Estimates for ideal, clean interfaces

According to ML-r²SCAN+rVV10, Ag(100) [Fm-3m] deposited on Cu₂CdSiTe₄(103) [I-42m] (remark: this method failed a lab check: work of separation) has a work of separation (WoS) of 1.01 J m⁻².